Predictions of a model fitted to DFT for known or invented materials (not first-principles results).

Compound & Symmetry & Theory & Maximum thickness-shear electromechanical coupling coefficient k² [%] \\
\hline
CaCo(CO$_{3}$)F$_{2}$ & No. 173 & ML-r2SCAN+U and HSE06 & 2 \\